Estimates for ideal, clean interfaces

surrogate r²SCAN+rVV10 gives ZrTe3(001) on a CuScS2(11-20) substrate (remark: this method failed a lab check: work of separation) a W_sep of 0.37 J/m2. surrogate r²SCAN+rVV10 gives Pt5Se4(001) on a ZrW2(110) substrate a W_sep of 3.62 J/m2. surrogate r²SCAN+rVV10 gives P63/mmc Ti3SiC2(0001) on P-3m1 TiTe2(0001) a W_sep of 2.35 J/m2. surrogate r²SCAN+rVV10 gives YPtSb(110) on a hexagonal CdS(11-20) substrate a W_sep of 1.13 J/m2. surrogate r²SCAN+rVV10 predicts that ZrSi(001) on a Zr(10-11) substrate has a W_sep of 3.23 J/m2. surrogate r²SCAN+rVV10 predicts that Fd-3m ScNi2(110) on Cmce Ga(111) has a W_sep of 3.56 J/m2. surrogate r²SCAN+rVV10 gives Fe(110) on ZnTiO3(10−14) (ilmenite structure) (remark: this method failed a lab check: a work of adhesion's change between two substrates) a W_sep of 1.82 J/m2. surrogate r²SCAN+rVV10 gives PtCoO2(0001) on a Ru7B3(0001) substrate a W_sep of 5.62 J/m2.